Estimated by a model fitted to DFT

Task: estimate the surrogate r2SCAN+rVV10 result for Fm-3m Co2MnSi(110) on Pm-3m YPt3(110).
Answer: work of separation 4.32 J/m^2

Task: estimate the surrogate r2SCAN+rVV10 result for a film of tetragonal Mo5Si3(100) on tetragonal Nb4N5(001).
Answer: work of separation 2.82 J/m^2

Task: estimate the surrogate r2SCAN+rVV10 result for Fm-3m Rh2P(111) on R-3m Sb(0001).
Answer: work of separation 1.29 J/m^2

Task: estimate the surrogate r2SCAN+rVV10 result for a film of cubic SrO(100) on cubic LiI(110).
Answer: work of separation 0.43 J/m^2

Task: estimate the surrogate r2SCAN+rVV10 result for a film of cubic ScAl3(100) on cubic SrSe(100) (remark: this method failed a lab check: work of separation).
Answer: work of separation 0.5 J/m^2

Q: What does surrogate r2SCAN+rVV10 give for a film of orthorhombic BaPd(010) on cubic LaH2(110)?
A: The work of separation is 0.94 J/m^2.

Q: What does surrogate r2SCAN+rVV10 give for a film of cubic Co2MnSn(100) on hexagonal MoP(10-11)?
A: The work of separation is 4.39 J/m^2.

Task: estimate the surrogate r2SCAN+rVV10 result for R-3m LiPb(11-20) on Pm-3m TmAu(110).
Answer: work of separation 1.73 J/m^2

Task: estimate the surrogate r2SCAN+rVV10 result for a film of cubic TbHg(110) on hexagonal VP(10-10).
Answer: work of separation 2.34 J/m^2

Q: What does surrogate r2SCAN+rVV10 give for Pa-3 PdAs2(110) on Pna21 BiInO3(010) (remark: this method failed a lab check: work of separation)?
A: The work of separation is 1.07 J/m^2.

Q: What does surrogate r2SCAN+rVV10 give for a film of tetragonal V5Si3(110) on rhombohedral AlF3(10-14) (remark: this method failed a lab check: work of separation)?
A: The work of separation is 1.25 J/m^2.

Q: What does surrogate r2SCAN+rVV10 give for Fm-3m Al(100) on I-42d CuAlTe2(001) (remark: this method failed a lab check: work of separation)?
A: The work of separation is 0.87 J/m^2.

Task: estimate the surrogate r2SCAN+rVV10 result for a film of hexagonal Ru7B3(0001) on hexagonal Li3As(0001) (remark: this method failed a lab check: work of separation).
Answer: work of separation 2.41 J/m^2

Q: What does surrogate r2SCAN+rVV10 give for a film of orthorhombic La2TiO5(001) on orthorhombic Sr2Nb2O7(010)?
A: The work of separation is 1.46 J/m^2.

Task: estimate the surrogate r2SCAN+rVV10 result for a film of hexagonal Ti3Se4(10-10) on cubic Au(111).
Answer: work of separation 1.47 J/m^2

Q: What does surrogate r2SCAN+rVV10 give for a film of cubic Fe3Al(111) on orthorhombic CaSO4(100) (remark: this method failed a lab check: work of separation)?
A: The work of separation is 0.72 J/m^2.

Task: estimate the surrogate r2SCAN+rVV10 result for a film of tetragonal Ba2Nb5O9(001) on tetragonal AlGaAs2(001) [zincblende (100)] (remark: this method failed a lab check: work of separation).
Answer: work of separation 1.28 J/m^2

Task: estimate the surrogate r2SCAN+rVV10 result for a film of tetragonal NbP(001) on hexagonal Co(10-11).
Answer: work of separation 4.36 J/m^2

Q: What does surrogate r2SCAN+rVV10 give for Pm-3m YB6(111) on R-3 NaBiO3(0001) (remark: this method failed a lab check: work of separation)?
A: The work of separation is 2.99 J/m^2.

Task: estimate the surrogate r2SCAN+rVV10 result for a film of cubic Lu2Sn2O7(110) on orthorhombic Sr2SnS4(010).
Answer: work of separation 0.82 J/m^2

Task: estimate the surrogate r2SCAN+rVV10 result for a film of cubic LuIr2(111) on tetragonal CoSn2(110).
Answer: work of separation 3.34 J/m^2

Q: What does surrogate r2SCAN+rVV10 give for a film of SnSe(010) (Cmcm) on orthorhombic InOF(101)?
A: The work of separation is 0.52 J/m^2.

Q: What does surrogate r2SCAN+rVV10 give for a film of cubic Cu3Au(100) on cubic Y2Ti2O7(100) (remark: this method failed a lab check: work of separation)?
A: The work of separation is 0.99 J/m^2.

Q: What does surrogate r2SCAN+rVV10 give for a film of orthorhombic Hf3AlN(001) on trigonal La2O3(0001) (remark: this method failed a lab check: work of separation)?
A: The work of separation is 1.66 J/m^2.